tetragonal Ti₆MnGe (space group P4̄), (103)-oriented surface by ML-r²SCAN → work function 3.68 eV
orthorhombic FeZn₂ (space group Imma), (011)-oriented surface by ML-r²SCAN → work function 4.29 eV
Ti3O (space group Cmmm), (110) surface by ML-r²SCAN → work function 3.78 eV
orthorhombic TaCu₂ (space group Immm), (001)-oriented surface by ML-r²SCAN → work function 4.81 eV
orthorhombic Pd₂Zn₂H (space group Cmmm), (150)-oriented surface by ML-GGA-PBEsol → work function 4.72 eV
Rh2MgGe (space group Fm-3m), (111) surface by ML-r²SCAN → work function 3.53 eV
tetragonal CuPdAs (space group I4/mmm), (103)-oriented surface by ML-r²SCAN → work function 4.79 eV
tetragonal CuSnP₂ (space group I4̄2d), (211)-oriented surface by ML-GGA-PBEsol → work function 4.97 eV
orthorhombic La₂YCoO (space group Imma), (110)-oriented surface by ML-r2SCAN+rVV10 → work function 2.71 eV
orthorhombic YPtH (space group Cmcm), (130)-oriented surface by ML-r²SCAN → work function 3.58 eV
orthorhombic SmNiGe₂ (space group Cmcm), (151)-oriented surface by ML-r²SCAN → work function 3.97 eV
monoclinic Pd₅Sn₂ (space group C2/m), (101̄)-oriented surface by ML-r²SCAN → work function 4.59 eV
LaFe12B6 (space group R-3m), (01-18) surface by ML-r²SCAN → work function 3.85 eV
orthorhombic Mg₆Ni (space group Cmcm), (001)-oriented surface by ML-r²SCAN → work function 3.65 eV
orthorhombic V₆PtGa₅ (space group Cmmm), (041)-oriented surface by ML-r²SCAN → work function 4.22 eV
orthorhombic PaPd₂Pt (space group Pnma), (101)-oriented surface by ML-r²SCAN → work function 4.23 eV
hexagonal Hf₂PdBr₂ (space group P6₃/mmc), (0001)-oriented surface by ML-r2SCAN+D4 → work function 3.77 eV
orthorhombic Y₆Ru₅Cu (space group Cmcm), (011)-oriented surface by ML-r²SCAN → work function 3.20 eV
Y7Mo2N11 (space group P4/mmm), (001) surface by ML-r2SCAN+rVV10 → work function 3.69 eV
trigonal Fe₃Ir₂₈Pd₄₈ (space group P3̄m1), (0001)-oriented surface by ML-r2SCAN+rVV10 → work function 5.02 eV
orthorhombic NaAu₂Sn (space group Pnma), (101)-oriented surface by ML-r²SCAN → work function 3.45 eV
orthorhombic ZrGa₂ (space group Cmcm), (011)-oriented surface by ML-r2SCAN+rVV10 → work function 4.37 eV
tetragonal La₂YMg (space group I4̄m2), (105)-oriented surface by ML-r²SCAN → work function 3.15 eV
tetragonal AcIrP₂ (space group I4/mmm), (116)-oriented surface by ML-r2SCAN+rVV10 → work function 3.62 eV